At the ML model of a dielectric-dependent hybrid with spin–orbit coupling level, the Sr0.5Pb0.5Hf0.5Sn0.5O3/LaSc0.5Ga0.5O3 heterojunction, strained to KNbO3 (001) (remark: this method failed a lab check) shows a valence band discontinuity ΔEv (positive if higher in the first layer) of 0.58 eV.
At the ML model of a dielectric-dependent hybrid with spin–orbit coupling level, the β-Ga1.5Al0.5O3/β-In0.25Al0.75GaO3 heterojunction, strained to β-AlIn0.25Ga0.75O3 (−201) (remark: this method failed a lab check) shows a valence band discontinuity ΔEv (positive if higher in the first layer) of -0.10 eV.
According to an ML model of a dielectric-dependent hybrid with spin–orbit coupling, the β-AlGaO3/β-In0.5Al1.5O3 heterojunction, strained to β-Ga2O3 (−201) (remark: this method failed a lab check) has a valence band discontinuity ΔEv (positive if higher in the first layer) of -0.14 eV.
According to an ML model of a dielectric-dependent hybrid with spin–orbit coupling, the β-Al0.25In0.5Ga1.25O3/β-Al1.25In0.5Ga0.25O3 heterojunction, strained to β-Al0.5Ga1.5O3 (001) (remark: this method failed a lab check) has a valence band discontinuity ΔEv (positive if higher in the first layer) of 0.31 eV.
At the ML model of a dielectric-dependent hybrid with spin–orbit coupling level, the Na0.5K0.5TaO3/LaSc0.75Al0.25O3 heterojunction, strained to CaTiO3 (001) (remark: this method failed a lab check) shows a valence band discontinuity ΔEv (positive if higher in the first layer) of -0.41 eV.
At the ML model of a dielectric-dependent hybrid with spin–orbit coupling level, the NaTaO3/KTaO3 heterojunction, strained to PbSnO3 (001) (remark: this method failed a lab check) shows a valence band discontinuity ΔEv (positive if higher in the first layer) of -0.01 eV.
At the ML model of a dielectric-dependent hybrid with spin–orbit coupling level, KTa0.5Nb0.5O3/K0.5Ag0.5Ta0.5Nb0.5O3 on LSAT(001) (remark: this method failed a lab check) shows a valence band discontinuity ΔEv (positive if higher in the first layer) of -0.62 eV.
According to an ML model of a dielectric-dependent hybrid with spin–orbit coupling, the β-Ga0.75Al1.25O3/β-Al1.25In0.25Ga0.5O3 heterojunction, strained to β-Al0.75Ga1.25O3 (−201) (remark: this method failed a lab check) has a valence band discontinuity ΔEv (positive if higher in the first layer) of -0.25 eV.
According to an ML model of a dielectric-dependent hybrid with spin–orbit coupling, KTaO3/K0.5Na0.5TaO3 on KTaO3(001) (remark: this method failed a lab check) has a valence band discontinuity ΔEv (positive if higher in the first layer) of -0.04 eV.
At the ML model of a dielectric-dependent hybrid with spin–orbit coupling level, the β-Al1.25In0.25Ga0.5O3/β-Ga1.5Al0.5O3 heterojunction, strained to β-AlGaO3 (010) (remark: this method failed a lab check) shows a valence band discontinuity ΔEv (positive if higher in the first layer) of -0.20 eV.
According to an ML model of a dielectric-dependent hybrid with spin–orbit coupling, the PbHfO3/PbTi0.5Hf0.5O3 heterojunction, strained to BaSn0.5Ge0.5O3 (001) (remark: this method failed a lab check) has a valence band discontinuity ΔEv (positive if higher in the first layer) of -0.04 eV.
At the ML model of a dielectric-dependent hybrid with spin–orbit coupling level, BaTiO3/LaAl0.75Y0.25O3 on BaTiO3(001) (remark: this method failed a lab check) shows a valence band discontinuity ΔEv (positive if higher in the first layer) of 0.24 eV.
According to an ML model of a dielectric-dependent hybrid with spin–orbit coupling, the PbZrO3/KNb0.25Ta0.75O3 heterojunction, strained to BaSn0.5Ge0.5O3 (001) (remark: this method failed a lab check) has a valence band discontinuity ΔEv (positive if higher in the first layer) of 0.90 eV.
According to an ML model of a dielectric-dependent hybrid with spin–orbit coupling, the LaYO3/BaHf0.25Zr0.75O3 heterojunction, strained to NdScO3 (001) (remark: this method failed a lab check) has a valence band discontinuity ΔEv (positive if higher in the first layer) of 0.38 eV.
According to an ML model of a dielectric-dependent hybrid with spin–orbit coupling, K0.5Na0.5Nb0.5Sb0.5O3/SrZr0.75Ti0.25O3 on SrZr0.25Ti0.75O3(001) (remark: this method failed a lab check) has a valence band discontinuity ΔEv (positive if higher in the first layer) of -0.18 eV.
At the ML model of a dielectric-dependent hybrid with spin–orbit coupling level, the KNb0.5Ta0.5O3/SrHfO3 heterojunction, strained to GdScO3 (001) (remark: this method failed a lab check) shows a valence band discontinuity ΔEv (positive if higher in the first layer) of 0.29 eV.